Surrogate-model predictions

formula  theory  remark  interfacial work of separation [J/m²]
cubic LaPt₂ (100)/tetragonal MgAs₄ (100) interface  ML-estimated r²SCAN+rVV10  this method failed a lab check: work of separation  2.4
cubic rhodium silicide (100)/L21 Co₂FeAl (111) interface  ML-estimated r²SCAN+rVV10  -  3.98
Fm-3m ScSe(100) on F-43m GaAs(100)  ML-estimated r²SCAN+rVV10  this method failed a lab check: work of separation  1.24
Fm-3m Ir(111) on Fd-3m NdPt2(110)  ML-estimated r²SCAN+rVV10  -  3.8
Na(110) on ZrSiO4(100) (zircon structure)  ML-estimated r²SCAN+rVV10  this method failed a lab check: a work of adhesion's change between two substrates  0.72
cubic silver chloride (100)/cubic cadmium selenide (100) interface  ML-estimated r²SCAN+rVV10  -  0.58
Ir(111) on B-ended ZrB2(0001) (aluminium diboride structure)  ML-estimated r²SCAN+rVV10  this method has passed no lab check, and failed one on pairs that react  5.03
Fm-3m Ni(100) on Pca21 HfO2(100)  ML-estimated r²SCAN+rVV10  this method failed a lab check: work of separation  1.92
Pm-3m YZn(100) on R-3m KLaTe2(10-11)  ML-estimated r²SCAN+rVV10  this method failed a lab check: work of separation  0.85
orthorhombic ditungsten carbide (010)/tetragonal pentamolybdenum trisilicide (101) interface  ML-estimated r²SCAN+rVV10  -  5.33
I4/mcm W5Si3(100) on R-3c Ga2O3(10-11)  ML-estimated r²SCAN+rVV10  this method failed a lab check: work of separation  2.35
P-3m1 PtTe2(0001) on P63/mcm Sc5Si3(0001)  ML-estimated r²SCAN+rVV10  -  1.85
R-3c LaCuO3(01-12) on P42/nmc HgI2(001)  ML-estimated r²SCAN+rVV10  this method failed a lab check: work of separation  0.47
face-centered cubic nickel (111)/CsCl-type YbPd (111) interface  ML-estimated r²SCAN+rVV10  -  3.15
Pm-3n W(110) on Fm-3m Cs2SnCl6(110)  ML-estimated r²SCAN+rVV10  this method failed a lab check: work of separation  1.31
orthorhombic barium cerate (001)/trigonal hafnium disulfide (0001) interface  ML-estimated r²SCAN+rVV10  -  0.55